Surrogate-model predictions

{"compound": "C2/m TaSb2(20-1) on P63/mmc Os(10-10)", "method": "estimated r2SCAN+rVV10", "interface separation energy [J/m^2]": 2.88}
{"compound": "ThN (110) [Fm-3m] on a V3B4 (001) [Immm] substrate", "method": "estimated r2SCAN+rVV10", "interface separation energy [J/m^2]": 2.93}